Machine-learning estimates, not calculations

estimated r2SCAN+rVV10 gives C-terminated Ti3AlC(111) covered by CoAl(110) (remark: this method has passed no lab check, and failed one on pairs that react) a W_sep of 4.06 J m⁻². estimated r2SCAN+rVV10 gives tetragonal ZrS(001) on top of C15 LuIr2(110) a W_sep of 2.59 J m⁻². estimated r2SCAN+rVV10 predicts that double perovskite Ca3WO6(010) on top of orthorhombic LaInO3(100) has a W_sep of 2.54 J m⁻². estimated r2SCAN+rVV10 gives tetragonal CoPt(001) on top of rock-salt LiF(100) (remark: this method failed a lab check: work of separation) a W_sep of 0.88 J m⁻². estimated r2SCAN+rVV10 gives hcp Os(10-11) on top of β-Ta2N(0001) a W_sep of 7.3 J m⁻². estimated r2SCAN+rVV10 predicts that Fd-3m PrPt2(111) on Ccce AuSn4(010) has a W_sep of 2.5 J m⁻². estimated r2SCAN+rVV10 gives bcc Ta(100) on top of body-centered tetragonal In(110) a W_sep of 3.02 J m⁻². estimated r2SCAN+rVV10 gives Fm-3m Cu(100) on Pnma GdAlO3(001) (remark: this method failed a lab check: work of separation) a W_sep of 1.22 J m⁻². estimated r2SCAN+rVV10 gives trigonal Pr2O3(0001) on top of cubic AlAs(111)B a W_sep of 1.5 J m⁻². estimated r2SCAN+rVV10 predicts that cubic LaH2(110) on top of tetragonal Ba3In2O6(001) (remark: this method failed a lab check: work of separation) has a W_sep of 1.03 J m⁻². estimated r2SCAN+rVV10 gives hexagonal LaZn5(0001) on top of fluorite-type PrH2(110) a W_sep of 1.63 J m⁻². estimated r2SCAN+rVV10 predicts that cubic TiW(110) [bcc (110)] on top of cubic CoSi2(110) has a W_sep of 4.81 J m⁻².